Estimated by a model fitted to DFT

In interstitial migration in N2OSi2 (Cmc2_1, orthorhombic) (orthorhombic, 3+ charge state) was studied in surrogate hybrid DFT (HSE06), where its migration barrier equals 0.95 eV. Fe interstitial migration in AlLaO3 (R-3c, rhombohedral) (rhombohedral, 1+ charge state) was studied in surrogate DFT (r2SCAN), where its migration barrier equals 1.88 eV. Within ML-DFT (r2SCAN), C interstitial migration in FOY (R-3m, rhombohedral) (rhombohedral, neutral charge state) is found to have a migration barrier of 1.82 eV. The Au–vacancy pair moving on the C sublattice in C (Fd-3m, cubic) (diamond-cubic, 1- charge state) was studied in estimated DFT (r2SCAN), where its migration barrier equals 9.7 eV. Within ML-estimated DFT (r2SCAN), Fe interstitial migration in O2Sn (P4_2/mnm, tetragonal) (rutile, 4+ charge state) is found to have a migration barrier of 1.42 eV. Within ML-hybrid DFT (HSE06), Co interstitial migration in LiO3Ta (R3c, rhombohedral) (rhombohedral, 3+ charge state) is found to have a migration barrier of 2.13 eV. The vanadium–vacancy pair moving on the Cu sublattice in Cu was studied in ML-predicted DFT (r2SCAN), where its migration barrier equals 0.79 eV. Within estimated hybrid DFT (HSE06), Ar migration by the interstitial mechanism in CdTe (F-43m) (zinc-blende, charge 0) is found to have a migration barrier of 0.75 eV.